Estimated by a model fitted to DFT

crystal; symmetry; system; functional; remark; result
m-zirconium(IV) oxide; -; O–N defect pair (O(i)–N(O)); ML-estimated HSE; shallow levels aren't counted; (2+/+) defect level below the bottom of the conduction band 3.09 eV
hafnium(IV) oxide (HfO2); Pca2_1; Mo–Ba defect pair (Mo(Hf)–Ba(Hf)); surrogate HSE; shallow levels aren't counted; (4−/5−) defect level below the bottom of the conduction band 0.53 eV